According to ML-r²SCAN, Ba₂Pd₆PtSi (I4/mmm) has a shear modulus of elasticity of 30.6 GPa.
At the ML-r²SCAN level, K2BaErW2O9 (P3m1) shows a shear modulus of elasticity of 91 GPa.
According to ML-PBEsol, La₅Ge₃N (P4/ncc) has a shear modulus of elasticity of 30.1 GPa.
According to ML-r²SCAN, Y₉Ni₃Ir₅Rh₄ (Cmmm) has a shear modulus of elasticity of 46.6 GPa.
At the ML-r²SCAN+rVV10 level, Ag₂CdSnO₂S₂ (C2) shows a shear modulus of elasticity of 12.9 GPa.
According to ML-r²SCAN+rVV10, La₂Pd (P3̄m1) has a shear modulus of elasticity of 11.0 GPa.
At the ML-r²SCAN+U level, ZnMnAs₂O₇ (P2₁/c) shows a shear modulus of elasticity of 41.7 GPa.
According to ML-r²SCAN, YV₃O₉ (C2/c) has a shear modulus of elasticity of 18.4 GPa.
According to ML-r²SCAN+U, Rb₂Co(SeO₄)₂·6H₂O (P2₁/c) has a shear modulus of elasticity of 9.5 GPa.
According to ML-r²SCAN+rVV10, Cs₂OsCl₄F₂ (I4/mmm) has a shear modulus of elasticity of 8.4 GPa.
According to ML-r²SCAN, NbCu₃ (P4/mmm) has a shear modulus of elasticity of 51 GPa.
At the ML-r²SCAN+rVV10 level, Ge2SiF8 (P-1) shows a shear modulus of elasticity of 13.2 GPa.
According to ML-r²SCAN+rVV10, Sr₂AlSi (R3m) has a shear modulus of elasticity of 18.5 GPa.
At the ML-r²SCAN level, TbYAg2Pb2 (C2/m) shows a shear modulus of elasticity of 34.8 GPa.
According to ML-r²SCAN, MgPd₄Zn₃ (I4/mmm) has a shear modulus of elasticity of 54 GPa.
At the ML-r²SCAN+rVV10 level, Cd2InAlSb2S2 (C2) shows a shear modulus of elasticity of 20.3 GPa.
According to ML-r²SCAN, BaGaGeH (P3m1) has a shear modulus of elasticity of 40.2 GPa.
According to ML-r²SCAN+rVV10, RaSi₄O₉ (P321) has a shear modulus of elasticity of 78 GPa.
According to ML-r²SCAN+U, Cr₂Au₂OF₁₁ (P2₁/m) has a shear modulus of elasticity of 21.0 GPa.
According to ML-r²SCAN, Y₂Ir₄PGe₃ (P4̄m2) has a shear modulus of elasticity of 62 GPa.
According to ML-r²SCAN, CaRhV₆ (P4/mmm) has a shear modulus of elasticity of 45.3 GPa.
According to ML-r²SCAN, Ca₆Y₂Mg₂Sc₂In₂Ag₃ (P2₁/m) has a shear modulus of elasticity of 19.2 GPa.
At the ML-r²SCAN level, LiWMoAl₂B₂ (Cm) shows a shear modulus of elasticity of 118 GPa.
At the ML-r²SCAN+U level, CaV₁₀P₂O₃₁ (C2/m) shows a shear modulus of elasticity of 31.8 GPa.